{"formula": "In2Np2CClF11", "sg": "P3m1", "xc": "ML-r2SCAN+rVV10", "V/N [Å³ per atom]": 16.0}
{"formula": "WO2Br2", "sg": "Pmc2_1", "case": "bromine-site selenium (Se(Br))", "xc": "ML-DD-RSH-CAM", "remark": "further charges may be stable", "(1-/0) thermodynamic transition level below the conduction band edge [eV]": 0.80}
{"formula": "In2Ba4N", "sg": "I4_1/amd", "xc": "ML-r²SCAN", "reflectance dip wavelength [nm]": 487}
{"formula": "AuAg2SbS4", "sg": "Pmn2_1", "xc": "ML-HSE", "αe [Å³ per formula unit]": 31.2}
{"formula": "Pt3Ni3Ge2", "sg": "Pmmm", "xc": "ML-r²SCAN", "ρ × λ (best axis) [×10⁻¹⁶ Ω m²]": 26.1}
{"formula": "TaPdBaSe3", "sg": "Cmcm", "xc": "ML-r²SCAN", "volumetric mass density [g/cc]": 7.85}
{"formula": "Mn4AuZn8", "sg": "Pmm2", "xc": "ML-r²SCAN", "interband ε2 at 1 eV": 42.8}
{"formula": "MgCoSn2As4", "sg": "I-4", "xc": "ML-r2SCAN+rVV10", "universal anisotropy index (5G_V/GR + KV/KR − 6)": 0.81}
{"formula": "ScBa2SbN4", "sg": "P2/c", "xc": "ML-r2SCAN+rVV10", "elastic modulus (E) [GPa]": 142}
{"formula": "Mg4Ag5Sn", "sg": "P4/mmm", "xc": "ML-r²SCAN", "luminous transmittance T_lum for a 10 nm thin film [%]": 20.6}
{"formula": "BeTe2", "sg": "Pa-3", "case": "(100) surface, from the bulk band edges", "xc": "ML-r²SCAN", "CBM depth below vacuum [eV]": 4.03}
{"formula": "Mn2ZnSn2O6", "sg": "R-3", "xc": "ML-r²SCAN", "magnetization M [μB per atom]": 0.000}
{"formula": "SrSb3", "sg": "C2/m", "xc": "ML-r2SCAN+rVV10", "K [GPa]": 35}
{"formula": "AgGdBaTe2O", "sg": "Cmcm", "xc": "ML-r2SCAN+rVV10", "spacing between the uppermost valence band and the next one of like spin [eV]": 0.034}
{"formula": "NpMg2RbCl8", "sg": "R-3", "xc": "ML-r2SCAN+rVV10", "energy separation to the next conduction band of the same spin [eV]": 0.02}
{"formula": "Ta2Hf2Si", "sg": "I4/mmm", "xc": "ML-r²SCAN", "interband ε2 at 0.5 eV": 59}